Properties predicted by machine learning for materials that may not exist (not calculations)

Task: estimate the ML-r2SCAN, quasi-harmonic to first order result for ScCo₂Zn₂ in No. 139.
Answer: direction-averaged linear expansion coefficient αL(300 K) computed with the r2SCAN functional 13 ppm/°C

Q: What does ML-r2SCAN, quasi-harmonic to first order give for TiIrGa in No. 156?
A: The direction-averaged linear expansion coefficient αL(300 K) computed with the r2SCAN functional is 9 ppm/°C.